Task: estimate the ML-HSE result for Tl$_{2}$Cd$_{3}$ZnO$_{10}$Y$_{2}$ in Pbam.
Answer: estimated band gap 1.6 eV

Q: What does ML-PBEsol + SOC give for Al3SnB in Pm-3m?
A: The phonon-limited resistivity at 300 K is 22 μΩ cm.